Estimated by a model fitted to DFT

{"formula": "P-6m2 LiPd(0001) on top of I4/mmm TiGa3(001)", "xc": "estimated r²SCAN+rVV10", "work of separation [J/m²]": 3.18}
{"formula": "P6/mmm AlB2(0001) on Pm-3m YMg(111)", "xc": "estimated r²SCAN+rVV10", "work of separation [J/m²]": 3.5}
{"formula": "Fm-3m Cs2PtCl6(110) on Fd-3m Y2Ti2O7(110)", "xc": "estimated r²SCAN+rVV10", "work of separation [J/m²]": 0.32}
{"formula": "Fm-3m BaF2(111) on top of Fm-3m KCl(100)", "xc": "estimated r²SCAN+rVV10", "work of separation [J/m²]": 0.24}
{"formula": "Ga(010) on a baryte-structured BaSO4(100) substrate", "xc": "estimated r²SCAN+rVV10", "remark": "this method failed a lab check: a work of adhesion's change between two substrates", "work of separation [J/m²]": 0.57}
{"formula": "Fm-3m K2Te(111) on R-3 CaPtF6(01-12)", "xc": "estimated r²SCAN+rVV10", "work of separation [J/m²]": 0.74}
{"formula": "Pm-3m LaPd3(110) on top of P4/mbm Mo3B2(201)", "xc": "estimated r²SCAN+rVV10", "work of separation [J/m²]": 3.52}
{"formula": "In(101) on a rutile-structured RuO2(101) substrate", "xc": "estimated r²SCAN+rVV10", "remark": "this method has passed no lab check, and failed one on pairs that react", "work of separation [J/m²]": 1.58}
{"formula": "P4/mmm FeNi(001) on P63/mmc Li3P(10-10)", "xc": "estimated r²SCAN+rVV10", "remark": "this method failed a lab check: work of separation", "work of separation [J/m²]": 1.35}
{"formula": "Fm-3m ZrN(100) on P4/mmm CuAu(101)", "xc": "estimated r²SCAN+rVV10", "work of separation [J/m²]": 2.12}
{"formula": "Fm-3m SrO(100) on R-3c Cr2O3(01-12)", "xc": "estimated r²SCAN+rVV10", "work of separation [J/m²]": 2.35}
{"formula": "Au(001) on a fluorite-structured BaF2(111) substrate", "xc": "estimated r²SCAN+rVV10", "remark": "this method failed a lab check: a work of adhesion's change between two substrates", "work of separation [J/m²]": 0.49}
{"formula": "R-3m As(0001) on C2/c Ba2ZnO3(001)", "xc": "estimated r²SCAN+rVV10", "remark": "this method failed a lab check: work of separation", "work of separation [J/m²]": 0.58}
{"formula": "R-3m Bi2Te2Se(0001) on top of Fd-3m MgAl2O4(111)", "xc": "estimated r²SCAN+rVV10", "work of separation [J/m²]": 0.94}
{"formula": "Pbca ZnSb(010) on top of Fddd InOF(101)", "xc": "estimated r²SCAN+rVV10", "work of separation [J/m²]": 1.06}
{"formula": "P4/mmm FePt(101) on top of P6/mmm TaB2(10-11)", "xc": "estimated r²SCAN+rVV10", "work of separation [J/m²]": 3.36}
{"formula": "Im-3m W(110) on Pm-3m Ti3InN(110)", "xc": "estimated r²SCAN+rVV10", "work of separation [J/m²]": 4.43}
{"formula": "I41/amd Sn(101) on Fm-3m Rh(111)", "xc": "estimated r²SCAN+rVV10", "work of separation [J/m²]": 3.23}
{"formula": "P63/mmc MoTe2(0001) on top of Pmc21 AlGaN2(010) [wurtzite (10-10)]", "xc": "estimated r²SCAN+rVV10", "work of separation [J/m²]": 0.5}
{"formula": "P6/mmm YSi2(10-11) on P63/mmc Sr(10-10)", "xc": "estimated r²SCAN+rVV10", "work of separation [J/m²]": 1.42}
{"formula": "Fm-3m Ag(100) on top of Fd-3m HfW2(111)", "xc": "estimated r²SCAN+rVV10", "work of separation [J/m²]": 3.17}
{"formula": "Fm-3m ZrN(100) on Fm-3m RbH(100)", "xc": "estimated r²SCAN+rVV10", "remark": "this method failed a lab check: work of separation", "work of separation [J/m²]": 0.74}
{"formula": "Pm-3m VIr3(111) on Pm-3m TbHg(111)", "xc": "estimated r²SCAN+rVV10", "work of separation [J/m²]": 3.68}
{"formula": "Ba(110) on an orthorhombic perovskite-structured LaGaO3(100) substrate", "xc": "estimated r²SCAN+rVV10", "remark": "this method failed a lab check: a work of adhesion's change between two substrates", "work of separation [J/m²]": 1.71}
{"formula": "P63/mmc Zn(0001) on top of P63/mmc Sc2O2S(0001)", "xc": "estimated r²SCAN+rVV10", "remark": "this method failed a lab check: work of separation", "work of separation [J/m²]": 0.4}
{"formula": "P6422 TaSi2(0001) on top of I4/mmm Pa(110)", "xc": "estimated r²SCAN+rVV10", "work of separation [J/m²]": 3.84}
{"formula": "P42/nmc ZrO2(101) on Fm-3m Ar(100)", "xc": "estimated r²SCAN+rVV10", "work of separation [J/m²]": 0.17}
{"formula": "Cmcm BaPd(010) on top of F-43m BP(100)", "xc": "estimated r²SCAN+rVV10", "remark": "this method failed a lab check: work of separation", "work of separation [J/m²]": 2.65}
{"formula": "I4/mcm Co2B(101) on top of I4/mcm W5Si3(110)", "xc": "estimated r²SCAN+rVV10", "work of separation [J/m²]": 4.99}
{"formula": "Pbam Y4C5(110) on top of Pm-3n V3Sn(100)", "xc": "estimated r²SCAN+rVV10", "work of separation [J/m²]": 2.92}
{"formula": "R-3m B6P(10-11) on top of Pnma YAlO3(001)", "xc": "estimated r²SCAN+rVV10", "work of separation [J/m²]": 2.41}
{"formula": "K(110) on a molybdenum disilicide-structured MoSi2(101) substrate", "xc": "estimated r²SCAN+rVV10", "remark": "this method has passed no lab check, and failed one on pairs that react", "work of separation [J/m²]": 1.19}